{"compound": "YCu9Cd2", "space_group": "P4/mbm, tetragonal", "method": "ML-r²SCAN", "bare Drude plasma energy [eV]": 4.99}
{"compound": "Sc3Mn2Al", "space_group": "P6_3/mmc, hexagonal", "method": "ML-r²SCAN", "bare Drude plasma energy [eV]": 2.13}
{"compound": "Ba2RuGa6", "space_group": "P-3m1, trigonal", "method": "ML-r²SCAN", "bare Drude plasma energy [eV]": 3.06}
{"compound": "Zr6Pb2O", "space_group": "P4/mnc, tetragonal", "method": "ML-r²SCAN", "bare Drude plasma energy [eV]": 2.23}
{"compound": "Ti2Pd2Cu3", "space_group": "C2/m, monoclinic", "method": "ML-r²SCAN", "bare Drude plasma energy [eV]": 3.01}
{"compound": "Ta15Mn6Co4Rh5", "space_group": "C222_1, orthorhombic", "method": "ML-r²SCAN", "bare Drude plasma energy [eV]": 2.35}
{"compound": "Ti2Cu3Al", "space_group": "R3m", "method": "ML-r²SCAN", "bare Drude plasma energy [eV]": 3.73}
{"compound": "CeMnSn", "space_group": "C2/m, monoclinic", "method": "ML-r²SCAN", "bare Drude plasma energy [eV]": 1.59}
{"compound": "Sr2CoNi", "space_group": "P4/mmm, tetragonal", "method": "ML-r²SCAN", "bare Drude plasma energy [eV]": 2.34}
{"compound": "Ba2Ti3Ga9Au7", "space_group": "P4/nmm, tetragonal", "method": "ML-r²SCAN", "bare Drude plasma energy [eV]": 3.17}
{"compound": "CaIrZnO2", "space_group": "I-4m2, tetragonal", "method": "ML-r²SCAN", "bare Drude plasma energy [eV]": 4.39}
{"compound": "Ta2MoLa6", "space_group": "P6/mmm, hexagonal", "method": "ML-r²SCAN", "bare Drude plasma energy [eV]": 2.94}
{"compound": "SrMgV", "space_group": "P-62m, hexagonal", "method": "ML-r²SCAN", "bare Drude plasma energy [eV]": 2.19}
{"compound": "Rh2AlBi", "space_group": "Pmc21", "method": "ML-r²SCAN", "bare Drude plasma energy [eV]": 3.46}
{"compound": "MgZr3Au4", "space_group": "I4/mmm", "method": "ML-r²SCAN", "bare Drude plasma energy [eV]": 4.62}
{"compound": "V2ZnSi3", "space_group": "P4/mmm, tetragonal", "method": "ML-r²SCAN", "bare Drude plasma energy [eV]": 2.87}
{"compound": "Ca6Sn5Pd4Au8", "space_group": "I4/mmm, tetragonal", "method": "ML-r²SCAN", "bare Drude plasma energy [eV]": 4.21}
{"compound": "Sr2TiNbO6", "space_group": "P4/mmm, tetragonal", "method": "ML-r2SCAN+U", "bare Drude plasma energy [eV]": 3.41}
{"compound": "TiZn3Rh9Au2", "space_group": "Pm, monoclinic", "method": "ML-r²SCAN", "bare Drude plasma energy [eV]": 3.60}
{"compound": "Mg15Zn4Sn", "space_group": "P4/mmm, tetragonal", "method": "ML-r²SCAN", "bare Drude plasma energy [eV]": 6.84}
{"compound": "Ba2Ce4InGe3", "space_group": "P-4m2, tetragonal", "method": "ML-r²SCAN", "bare Drude plasma energy [eV]": 1.50}
{"compound": "FeNi4Pt4Au2", "space_group": "R-3m, rhombohedral", "method": "ML-r²SCAN", "bare Drude plasma energy [eV]": 5.75}
{"compound": "La2PdGa2", "space_group": "C2/m", "method": "ML-r²SCAN", "bare Drude plasma energy [eV]": 2.51}
{"compound": "Ti2VS4", "space_group": "C2/m, monoclinic", "method": "ML-r²SCAN", "bare Drude plasma energy [eV]": 1.96}
{"compound": "TiFeMgSn", "space_group": "F-43m, cubic", "method": "ML-r²SCAN", "bare Drude plasma energy [eV]": 2.40}
{"compound": "AlPtSb4", "space_group": "P21/c", "method": "ML-r²SCAN", "bare Drude plasma energy [eV]": 3.24}
{"compound": "Sc3Mg3Cu2Tl", "space_group": "P-62m, hexagonal", "method": "ML-r²SCAN", "bare Drude plasma energy [eV]": 3.47}
{"compound": "La3Y4Sc2Al6", "space_group": "I4/mmm, tetragonal", "method": "ML-r²SCAN", "bare Drude plasma energy [eV]": 2.13}
{"compound": "La6Ge4B2Pd11", "space_group": "P-1, triclinic", "method": "ML-r²SCAN", "bare Drude plasma energy [eV]": 2.15}
{"compound": "Ni2HfLa", "space_group": "Fm-3m", "method": "ML-r²SCAN", "bare Drude plasma energy [eV]": 4.93}
{"compound": "Tb3Y3Tl5Ag2Sn", "space_group": "R3m", "method": "ML-r²SCAN", "bare Drude plasma energy [eV]": 2.40}
{"compound": "MnCoSn4", "space_group": "I422, tetragonal", "method": "ML-r²SCAN", "bare Drude plasma energy [eV]": 2.43}